Machine-learning estimates, not calculations

PtSi (011) covered by ThN (100)
functional: surrogate r2SCAN+rVV10
ideal work of separation: 2.67 J/m2

Rb2PtCl6 (110) covered by Sr2Nb2O7 (010)
functional: surrogate r2SCAN+rVV10
ideal work of separation: 0.24 J/m2

HfSiO4 (100) covered by Pt2Ge3 (100)
functional: surrogate r2SCAN+rVV10
remark: this method failed a lab check: work of separation
ideal work of separation: 0.9 J/m2

Ti(0001) on WSi2(001) (molybdenum disilicide structure)
functional: surrogate r2SCAN+rVV10
remark: this method has passed no lab check, and failed one on pairs that react
ideal work of separation: 4.65 J/m2

CeO2 (111) covered by AuSn4 (001)
functional: surrogate r2SCAN+rVV10
remark: this method failed a lab check: work of separation
ideal work of separation: 0.92 J/m2

ZrB12 (100) covered by FePt (001)
functional: surrogate r2SCAN+rVV10
ideal work of separation: 4.96 J/m2

Pm-3m SrMg(100) on P42/mnm ZnF2(100)
functional: surrogate r2SCAN+rVV10
remark: this method failed a lab check: work of separation
ideal work of separation: 2.26 J/m2

Im-3m Na(110) on I4/mmm Bi2O2Te(103)
functional: surrogate r2SCAN+rVV10
remark: this method failed a lab check: work of separation
ideal work of separation: 0.92 J/m2